Machine-learning estimates, not calculations

At the ML-r²SCAN+rVV10 level, Fm-3m lanthanum (111) covered by P2_1/m hafnium tritelluride (001) shows a separation work of 2.14 J/m^2.
At the ML-r²SCAN+rVV10 level, Pnma lanthanum lutetium oxide (100) covered by Fm-3m gold (110) (remark: this method failed a lab check: work of separation) shows a separation work of 1.14 J/m^2.